Output of a DFT surrogate (not simulated directly).

We ran ML-r2SCAN on a neutral vacancy on the germanium sublattice in calcium gold germanide (CaAuGe) [No. 186] (Ge-rich limit) and found that its formation energy is 1.46 eV.
When RbBAs2O7 [No. 2] is calculated with ML-HSE06, the electronic permittivity is 2.59.
When the Ca–Se antisite pair in calcium scandium selenide (CaScSe2) [No. 166] (charge: 0) is calculated with ML-r²SCAN+rVV10, the energy to exchange two nearby atoms is 7.64 eV.
We ran ML-r2SCAN on amorphous SiCaOxNy (Si:Ca = 70:30, O:N = 49:51) (remark: a learned potential made the glass) and found that its static dielectric constant is 9.5.
When GeAsSe(001) [Pnna] on top of PbSe(111) [Fm-3m] is calculated with ML-r²SCAN+rVV10 (remark: this method failed a lab check), the work of separation is 0.21 J/m².
We ran ML-r²SCAN+rVV10 with HSE06 band edges on a KHoS2(0001) [R-3m]/CaSe(100) [Fm-3m] stack (remark: 4f levels left out) and found that its valence offset (film less substrate) is 2.30 eV.
We ran ML-r²SCAN+rVV10 on a learned potential's paths on gallium diffusion via vacancies in In4Ga8Sb9As3 [No. 15] (ion charge: 3, path: the easiest) and found that its migration barrier is 1.63 eV.
When radium cobalt nitride (RaCoN3) [No. 12] is calculated with ML-r²SCAN and HSE06, the electronic permittivity is 5.35.
When BaSc5AlGa3CuAu [No. 160] is calculated with ML-r²SCAN+rVV10, the predicted band gap is 0.00 eV.
When Cs3LiCu2Te2S [No. 63] is calculated with ML-r²SCAN+rVV10, the predicted band gap is 1.90 eV.
We ran ML-r2SCAN on a (100)-oriented strontium chloride surface [No. 33] and found that its surface energy is 0.35 J/m2.
We ran ML-HSE06 on a (001)-oriented ordered BeGeAs0.5P1.5 surface [No. 5] (from the bulk band edges) and found that its ionization potential is 5.09 eV.
We ran ML-r2SCAN on Mn8Ru6Si4Bi5 [Cmmm] and found that its formation energy is -0.20 eV/atom.
We ran ML-r²SCAN+rVV10 with HSE06 band edges on Rb2PtCl6(111) [Fm-3m] with a FeAl6(001) [Cmcm] overlayer (remark: this method failed a lab check) and found that its electron barrier is 0.57 eV.
When a (11-1)-oriented intermetallic PdPt2Au surface [No. 12] is calculated with ML-r2SCAN, the surface energy is 1.56 J/m2.
We ran ML-HSE06 on P on S's site in ZrS3 [P21/m] (remark: further charges may be stable) and found that its transition level above valence band (+1/0) is 1.11 eV.